Note: every value here is a machine-learned estimate of the named method's result; none was calculated or measured. Some random noise has been added.

For a single S interstitial in the first coordination shell of P on the O sublattice in cuprite Cu2O, we find the ML-predicted HSE06 pairing energy (isolated neutral defects minus neutral pair, positive if bound) to be about 0.7 eV.
For a system consisting of Cu substituting for Mg paired with a single Pd interstitial at nearest-neighbour distance in rock-salt MgO, the ML-predicted HSE06 pair stabilization energy (energy saved by combining two neutral defects into a neutral complex) is about 5.5 eV.
When a defect pair in bulk hexagonal BN with Se occupying one N site next to one Sb atom in place of a host B atom is treated with ML-predicted HSE06, the neutral complex binding energy is 2.2 eV.
The entry for the Pt adatom paired with a single H atom replacing Se at nearest-neighbour distance in monolayer MoSe2 records the ML-predicted HSE06 complex binding energy (sum of the two neutral formation energies minus that of the neutral pair) as 2.7 eV.
Using ML-predicted HSE06, we find that the pair binding energy for a single Ti atom replacing Sn and the As-on-O substitution on neighbouring sites in litharge-type SnO (remark: all defects neutral) is 0.5 eV.
In the case of Li at an interstitial site and one Cu atom in place of a host Hf atom side by side in monoclinic HfO2, the binding energy (energy released when two neutral defects form a neutral pair) from ML-predicted HSE06 is about 4.89 eV.
When a defect pair in In0.5Ga0.5As, with In and Ga in alternate (001) planes (the real alloy is mostly random) with one Br atom in place of a host As atom next to S occupying one As site is treated with ML-predicted HSE06, the neutral-pair binding energy (positive when the pair is more stable than its separate neutral parts) is 0.03 eV.
ML-predicted HSE06 | a single N atom replacing O next to interstitial Ru in tetragonal SrTiO3 (remark: all defects neutral) | defect-defect binding energy | 2.7 eV
ML-predicted HSE06 puts the pair binding strength (energy by which the neutral pair lies below its separate neutral constituents) for N at an interstitial site adjacent to an extra Cl atom between lattice sites in ZnS at about 2.3 eV.
Note on an adsorbed Au atom and the Mo monovacancy on neighbouring sites in monolayer MoTe2: neutral complex binding energy with ML-predicted HSE06 is about 2.6 eV.
In the ML-predicted HSE06 description of bixbyite Y2O3 with a single Te atom replacing O sitting right next to a single Sc interstitial (remark: all defects neutral), the binding energy is 0.7 eV.
Note on C at a site normally held by B and the S-on-N substitution on neighbouring sites in cubic BN: binding energy (drop in energy from two distant neutral defects to one neutral pair) with ML-predicted HSE06 is 2.48 eV.
Within ML-predicted HSE06, the complex binding energy (sum of the two neutral formation energies minus that of the neutral pair) for the nearest-neighbour pair of an interstitial Ti atom and Mn occupying one B site in BN (F-43m) comes to 1.38 eV.
Estimated neutral complex binding energy for the nearest-neighbour configuration of the Sn-on-Ti substitution and the Sr vacancy in tetragonal SrTiO3 (ML-predicted HSE06): 0.0 eV.
